monoclinic UZnRa2O6 [P21/c] / ML-HSE06 / electronic part of the polarisability (α_el) 19 Å³ per formula unit
triclinic Ag2MgBaS2F2 [P-1] / ML-HSE06 / electronic part of the polarisability (α_el) 19 Å³ per formula unit
triclinic C8H9NO2S [P-1] / ML-r2SCAN / electronic part of the polarisability (α_el) 19 Å³ per formula unit
monoclinic Zr3Y9K17P2S25 [P21] / ML-r2SCAN and r2SCAN+rVV10 / electronic part of the polarisability (α_el) 85 Å³ per formula unit
RhMoF6 [R-3] / ML-HSE06 / electronic part of the polarisability (α_el) 10 Å³ per formula unit
triclinic CsBSe2 [P-1] / ML-r2SCAN and r2SCAN+rVV10 / electronic part of the polarisability (α_el) 15 Å³ per formula unit
rhombohedral TlRhO2 [R-3m] / ML-HSE06 / electronic part of the polarisability (α_el) 9 Å³ per formula unit
monoclinic B2Ge3O9 [C2/m] / ML-HSE06 / electronic part of the polarisability (α_el) 14 Å³ per formula unit
monoclinic CrK2F8 [C2/m] / ML-r2SCAN and HSE06 / electronic part of the polarisability (α_el) 12 Å³ per formula unit
Li2U2SiO8F2 [I41/amd] / ML-HSE06 / electronic part of the polarisability (α_el) 19 Å³ per formula unit
orthorhombic Mg5Se4O [Pmm2] / ML-r2SCAN / electronic part of the polarisability (α_el) 29 Å³ per formula unit
CdZnO2 [Pmn21] / ML-HSE06 / electronic part of the polarisability (α_el) 7 Å³ per formula unit